Estimates, from a fitted model

Among its properties, YPdSn has an ML-estimated characteristic Debye temperature of 250 K. Among its properties, Zr2InN MAX phase has an ML-estimated characteristic Debye temperature of 380 K. Among its properties, CeAlSi0.32Ge0.68 has an ML-estimated characteristic Debye temperature of 330 K. Among its properties, CaP2Cu2 has an ML-estimated characteristic Debye temperature of 320 K.